Throughout this document, values are a machine-learned model's estimates of what the named functional would produce, not calculations or measurements. Some random noise has been added.

The neutral-pair binding energy (positive when the pair is more stable than its separate neutral parts) that ML-HSE06 assigns to SiGe, ordered as zinc blende (the real alloy is random) containing one Hf atom in place of a host Si atom and the Ba-on-Si substitution as nearest neighbours is about 1.1 eV.
Note that the ML-HSE06 neutral-state binding energy for the As-on-Si substitution and Zn at a site normally held by Si in adjacent positions in the silicon lattice is 1.8 eV.
Within ML-HSE06, the binding energy (neutral pair relative to its separate neutral parts, positive if bound) for the Au_Si substitutional defect directly beside Pd at a site normally held by Si in SiGe, ordered as zinc blende (the real alloy is random) comes to 0.6 eV.
For the pair binding energy (neutral charge states, negative if unbound) of Ge containing an extra Hf atom between lattice sites and substitutional Br on the Ge site as nearest neighbours, ML-HSE06 yields about 2.23 eV.
This section concerns an interstitial Au atom bound to the vacancy-centred In2V cluster in silicon, whose attachment energy (one extra neutral interstitial joining a neutral cluster, positive if bound) in ML-HSE06 is 4.3 eV.
The ML-HSE06 value of the interstitial trapping energy (energy before capture minus energy after, neutral charge states throughout) for a vacancy decorated with two B on adjacent substitutional sites in silicon after capturing a single Ru interstitial is about 4.1 eV.
Here the full dissociation energy (cost of separating the cluster into a vacancy and individual dopants, all neutral) for the vacancy-dopant cluster SIn3V in silicon is given by ML-HSE06 as 7.9 eV.
The ML-HSE06 result for the pairing energy (isolated neutral defects minus neutral pair, positive if bound) of the Y-on-Si substitution and one Mg atom in place of a host Si atom in adjacent positions in the SiGe (F-43m) lattice is 1.0 eV.
According to ML-HSE06, the interstitial binding energy (relative to the existing neutral cluster and a distant neutral interstitial, positive if bound) for interstitial Zn added to a cluster of three N substituted next to a vacancy in Si equals about 3.2 eV.
